Rough figures, taken from calculations and perturbed at random.

The predicted segregation energy per defect for a Mo Σ3(111) grain boundary with C at interstitial site 2 (2-fold supercell), using approximate DFT-r2SCAN, is about -2.00 eV.
For the tetragonal BaSrTi2O6(100) [perovskite (110)]/cubic BP(110) interface, approximate r2SCAN+rVV10 with HSE06 band edges gives the conduction offset (film less substrate) as -1.28 eV.
The approximate HSE06 with spin–orbit coupling functional places the segregation energy from the bulk for S in a void of the film (site 3, with 2 Ti, 2 Ge and 2 Si as neighbours) at a contact of amorphous Ti0.50(Si,Ge)0.50 on Si0.5Ge0.5, sample 17 at -2.40 eV.
Note on F-43m CdTe(110) on I4mm BaSrTi2O6(100) [perovskite (110)]: conduction offset (film less substrate) with approximate r2SCAN+rVV10 with HSE06 band edges is 0.5 eV.
With the approximate DFT-HSE06 functional, the transition level below conduction band (+3/0) for a complex of In at the Ga position and C at the N position in hexagonal GaN works out to about 2.86 eV.
Checked the approximate DFT-r2SCAN unrelaxed work of separation for amorphous HfO2 with a largely disordered BaRe overlayer (remark: a learned potential made the glass) and got about 2.78 J/m².
